Formula & Space group & Theory & Cohesive energy with SOC [eV per atom] \\
\hline
monoclinic Ca$_{3}$Nb$_{2}$Al$_{12}$Zn & Pm & ML-r2SCAN & 3.81 \\
monoclinic InZnSe$_{3}$ & P2$_{1}$/m & ML-r2SCAN+rVV10 & 2.94 \\
tetragonal CaIrSn & P4/nmm & ML-r2SCAN & 4.45 \\
rhombohedral Ca$_{3}$Pt$_{7}$Ag$_{2}$ & R$\bar{3}$m & ML-r2SCAN & 4.73 \\